Machine-learning estimates, not calculations

formula, method, remark, interfacial work of separation [J m-2]
TiAl (101)/Ba3P2O8 (0001) junction, ML-r2SCAN+rVV10, this method failed a lab check: work of separation, 0.72
ZrTe (10-10)/Sn (101) junction, ML-r2SCAN+rVV10, -, 0.53
YZn (110)/Na3As (0001) junction, ML-r2SCAN+rVV10, this method failed a lab check: work of separation, 0.78
LuS (100)/TiGa3 (001) junction, ML-r2SCAN+rVV10, -, 2.48
Ti3InN (100)/cubic CdS (100) junction, ML-r2SCAN+rVV10, this method failed a lab check: work of separation, 2.6
I4/mcm Ta2Si(101) on Cmcm ScSi(001), ML-r2SCAN+rVV10, -, 3.02
Mo2N (001)/PdSe2 (001) junction, ML-r2SCAN+rVV10, this method failed a lab check: work of separation, 1.8
CuAl2 (211)/RuAl (100) junction, ML-r2SCAN+rVV10, -, 5.59
P63/mmc AlTi4N3(0001) on Fd-3m ScNi2(111), ML-r2SCAN+rVV10, -, 4.99
Mo (110)/WC-terminated W2C (110), ML-r2SCAN+rVV10, "this method has passed no lab check, and failed one on pairs that react", 5.2
YH2 (111)/α-W (100) junction, ML-r2SCAN+rVV10, -, 3.05
AgCu2PS4 (110)/OsP2 (010) junction, ML-r2SCAN+rVV10, -, 0.94
TiAl (101)/LiCl (001), ML-r2SCAN+rVV10, this method failed a lab check: a work of adhesion's change between two substrates, 0.37
Ta2Se (001)/Y2Ge2O7 (001) junction, ML-r2SCAN+rVV10, this method failed a lab check: work of separation, 0.42
SrMg2Bi2 (0001)/CsF (110) junction, ML-r2SCAN+rVV10, -, 0.77
HfH2 (101)/Nb21S8 (100) junction, ML-r2SCAN+rVV10, -, 2.64
Fm-3m Cu(110) on Pnma SrV2O6(001), ML-r2SCAN+rVV10, this method failed a lab check: work of separation, 0.99
NiSi (011)/CaCN2 (11-20) junction, ML-r2SCAN+rVV10, this method failed a lab check: work of separation, 1.1
Ta4AlC3 (0001)/Cu (110) junction, ML-r2SCAN+rVV10, -, 3.86
rhombohedral Ga2O3 (01-12)/CaSb2O6 (10-12) junction, ML-r2SCAN+rVV10, -, 1.62
Nb(110) on YOF(0001) (rhombohedral oxyfluoride structure), ML-r2SCAN+rVV10, this method failed a lab check: a work of adhesion's change between two substrates, 0.65
Pt (110)/NbSe3 (001) junction, ML-r2SCAN+rVV10, -, 2.05
Fm-3m Rh(111) on P4/mbm YB4(110), ML-r2SCAN+rVV10, -, 4.26
TaIr3 (100)/WO3 (001) junction, ML-r2SCAN+rVV10, this method failed a lab check: work of separation, 1.7
Cd (0001)/diamond-type C (110), ML-r2SCAN+rVV10, this method failed its lab check, 1.56
Ta2C (0001)/4H SiC (0001)A junction, ML-r2SCAN+rVV10, this method failed a lab check: work of separation, 5.39
P63/mmc Zr(0001) on P63mc CdSe(10-10), ML-r2SCAN+rVV10, this method failed a lab check: work of separation, 1.92
HoTl (111)/Pt2Te3 (0001) junction, ML-r2SCAN+rVV10, -, 1.59
V (110)/TaB (101), ML-r2SCAN+rVV10, "this method has passed no lab check, and failed one on pairs that react", 4.74
CoSn2 (110)/Ba2PdF6 (100) junction, ML-r2SCAN+rVV10, this method failed a lab check: work of separation, 0.65
AgMg (110)/MoO2 (−101), ML-r2SCAN+rVV10, "this method has passed no lab check, and failed one on pairs that react", 1.76
Ni (111)/TaAs (001) junction, ML-r2SCAN+rVV10, -, 4.94